Surrogate-model predictions

## wurtzite GaN, S_N-F_i pair
surrogate HSE results
binding energy (positive if they attract) (Fermi level at the valence band's top): -0.28 eV

## monoclinic HfO2 in P21/c, P_Hf-N_i pair
surrogate HSE results
binding energy (positive if they attract) (P_Hf(+1) + N_i(+3) → P_Hf–N_i(+4)): 1.4 eV

## diamond cubic Si, Be_Si-N_i pair
ML-predicted HSE results
binding energy (positive if they attract) (Fermi level at mid-gap): 1.67 eV

## 4H-SiC in P63mc, substitutional vanadium on the silicon site paired with a chlorine interstitial defect
ML-estimated HSE results
binding energy (positive if they attract) (vanadium_Si(-1) + Cl_i(-1) → vanadium_Si–Cl_i(-2)): 0.67 eV

## low quartz (SiO2), Be_i-Cu_i pair
estimated HSE results
binding energy (positive if they attract) (Fermi level at the conduction band's bottom): 0.76 eV

## wurtzite AlN in P63mc, As_N-Be_Al pair
surrogate HSE results
binding energy (positive if they attract) (Fermi level at the valence band's top): 3.08 eV

## C in Fd-3m, Be on C's site next to interstitial Cu
estimated HSE results
binding energy (positive if they attract) (Be_C(-1) + Cu_i(+1) → Be_C–Cu_i(0)): 3.17 eV

## ceria (CeO2) in Fm-3m, Ta on Ce's site next to a vacancy of Ce
surrogate HSE results
binding energy (positive if they attract) (Ta_Ce(+1) + v_Ce(+1) → Ta_Ce–v_Ce(+2)): 0.43 eV

## α-quartz GeO2, Na_Ge-W_Ge pair
estimated HSE results
binding energy (positive if they attract) (Na_Ge(-1) + W_Ge(+2) → Na_Ge–W_Ge(+1)): 2.42 eV

## diamond-cubic Ge, As_Ge-Cu_i pair
ML-estimated HSE results
binding energy (positive if they attract) (between neutral defects): 0.1 eV